Surrogate-model predictions

{"compound": "Y₃Ge₄(001) on top of RuAl(100)", "method": "estimated r2SCAN+rVV10", "interfacial work of separation [J m⁻²]": 4.4}